Output of a DFT surrogate:

formula, space group, functional, result
"orthorhombic MgSiN₂(100)/chalcopyrite CuAlTe₂(110) interface, fit 3", -, ML-r²SCAN+rVV10 with HSE06 band edges, valence offset (film less substrate) -1.77 eV
rhombohedral SrCrSnAs₂, R3m, ML-r2SCAN, bulk modulus 49.4 GPa